Surrogate-model predictions for materials that may not exist.

- BaCrFe<sub>2</sub>Tc<sub>2</sub>As<sub>2</sub> (P-1): ML-r2SCAN meta-GGA current spin polarization 15 %
- Ra4OCl6 (P63mc): ML-r2SCAN+rVV10 C<sub>44</sub> 12.8 GPa